Rough figures, taken from calculations and perturbed at random

hafnon (hafnium silicate), nearest-neighbor Al_Si–Al_Si pair
functional: approximate DFT-HSE06
transition level below conduction band (0/-2): 5.68 eV

GaN (gallium nitride), nearest-neighbor Ca_Ga–S_N pair
functional: approximate DFT-HSE06
transition level below conduction band (+1/0): 3.64 eV

β-gallium oxide in No. 12, nearest-neighbor Al_Ga–Ca_Ga pair
functional: approximate DFT-HSE06
transition level below conduction band (0/-1): 2.88 eV

rhombohedral LaAlO3 in R-3c, La vacancy
functional: approximate DFT-HSE06
transition level below conduction band (+1/0): 4.85 eV

c-boron arsenide, nearest-neighbor As_B–C_As pair
functional: approximate DFT-HSE06
remark: As_B–C_As(0) can rearrange into a lower defect; As_B–C_As can rearrange into a lower defect
transition level below conduction band (0/-1): -0.08 eV